Estimates for ideal, clean interfaces

## P63/mmc Ti3Al(10-10)/Imm2 Cu2GeTe3(121) interface
ML-predicted r2SCAN+rVV10 results
work of separation W_sep: 2.96 J/m2

## P63/mmc Ti2GaC(0001)/Pm-3n V3Ge(100) interface
ML-predicted r2SCAN+rVV10 results
work of separation W_sep: 4.22 J/m2